Machine-learning estimates, not calculations

According to ML-estimated r2SCAN+rVV10, Pnma SrNbO3(010) on Fm-3m NbN(100) has a work of interfacial separation of 1.7 J/m². At the ML-estimated r2SCAN+rVV10 level, P6/mmm YSi2(11-20) on R-3 CrGeTe3(0001) (remark: this method failed a lab check: work of separation) shows a work of interfacial separation of 0.7 J/m². According to ML-estimated r2SCAN+rVV10, I41md TaAs(101) on R-3m KTbS2(0001) (remark: this method failed a lab check: work of separation) has a work of interfacial separation of 0.3 J/m². According to ML-estimated r2SCAN+rVV10, the RhSi(100)/Sc3InN(100) interface has a work of interfacial separation of 3.6 J/m². At the ML-estimated r2SCAN+rVV10 level, Pm-3n Nb3Te(100) on Pm-3m YZn(110) shows a work of interfacial separation of 3.1 J/m². At the ML-estimated r2SCAN+rVV10 level, Pm-3m NdZn(111) on Fm-3m NbC(100) shows a work of interfacial separation of 2.1 J/m². According to ML-estimated r2SCAN+rVV10, the Cu2CdGeSe4(001)/LaLuO3(100) interface has a work of interfacial separation of 0.8 J/m². According to ML-estimated r2SCAN+rVV10, the MoSi2(001)/hexagonal NbN(10-11) interface has a work of interfacial separation of 3.5 J/m². At the ML-estimated r2SCAN+rVV10 level, the Mo3Al2C(100)/HoRh(110) interface shows a work of interfacial separation of 3.4 J/m². At the ML-estimated r2SCAN+rVV10 level, the Ir2P(111)/tetragonal MoO2(001) interface shows a work of interfacial separation of 2 J/m². According to ML-estimated r2SCAN+rVV10, the YPt3(111)/Al(111) interface has a work of interfacial separation of 3.5 J/m². At the ML-estimated r2SCAN+rVV10 level, Pm-3n V3Sn(100) on I-42d ZnSiAs2(100) (remark: this method failed a lab check: work of separation) shows a work of interfacial separation of 2.4 J/m². According to ML-estimated r2SCAN+rVV10, the V3Ge(110)/GdNbO4(110) interface (remark: this method failed a lab check: work of separation) has a work of interfacial separation of 2 J/m². At the ML-estimated r2SCAN+rVV10 level, the BaPd(010)/Mo(100) interface shows a work of interfacial separation of 2.1 J/m². At the ML-estimated r2SCAN+rVV10 level, the SrSnO3(001)/RbCl(110) interface shows a work of interfacial separation of 0.6 J/m². At the ML-estimated r2SCAN+rVV10 level, the ScSe(100)/Mo2N(001) interface shows a work of interfacial separation of 1.7 J/m². At the ML-estimated r2SCAN+rVV10 level, the Fe3Al(100)/Au(100) interface shows a work of interfacial separation of 3.9 J/m². According to ML-estimated r2SCAN+rVV10, F-43m LiZnP(110) on P42/mnm Bi2MgO6(110) has a work of interfacial separation of 3.4 J/m². According to ML-estimated r2SCAN+rVV10, the NiSb(10-10)/hexagonal NbN(10-10) interface has a work of interfacial separation of 0.7 J/m². At the ML-estimated r2SCAN+rVV10 level, the Hf3Ge2(110)/NiMnSb(110) interface shows a work of interfacial separation of 3.1 J/m². According to ML-estimated r2SCAN+rVV10, the Zr(10-10)/LaZn(110) interface has a work of interfacial separation of 2.6 J/m². According to ML-estimated r2SCAN+rVV10, P63/mmc Zr(10-10) on Immm RbO(011) (remark: this method failed a lab check: work of separation) has a work of interfacial separation of 0.7 J/m². According to ML-estimated r2SCAN+rVV10, the Bi2SiO5(100)/CdF2(110) interface has a work of interfacial separation of 1.3 J/m². At the ML-estimated r2SCAN+rVV10 level, the TiGa3(001)/Pb(100) interface shows a work of interfacial separation of 1.4 J/m². At the ML-estimated r2SCAN+rVV10 level, P-6m2 ZrTe(10-10) on I4/mcm KN3(112) (remark: this method failed a lab check: work of separation) shows a work of interfacial separation of 0.3 J/m². At the ML-estimated r2SCAN+rVV10 level, the LaB6(111)/ScB12(111) interface shows a work of interfacial separation of 3.6 J/m². According to ML-estimated r2SCAN+rVV10, the V3Sn(100)/CuRhO2(01-12) interface (remark: this method failed a lab check: work of separation) has a work of interfacial separation of 3.1 J/m². According to ML-estimated r2SCAN+rVV10, the CdCl2(0001)/BiOCl(001) interface has a work of interfacial separation of 0.2 J/m². At the ML-estimated r2SCAN+rVV10 level, the ThSiO4(110)/CaCrO4(110) interface shows a work of interfacial separation of 0.9 J/m². According to ML-estimated r2SCAN+rVV10, the CuSe2(010)/c-BN(110) interface (remark: this method failed a lab check: work of separation) has a work of interfacial separation of 0.4 J/m². At the ML-estimated r2SCAN+rVV10 level, I4/mcm CuAl2(211) on P42/mnm SnO2(101) (remark: this method failed a lab check: work of separation) shows a work of interfacial separation of 2.9 J/m². According to ML-estimated r2SCAN+rVV10, the Gd2BiO2(001)/CdF2(111) interface (remark: this method failed a lab check: work of separation) has a work of interfacial separation of 2.7 J/m².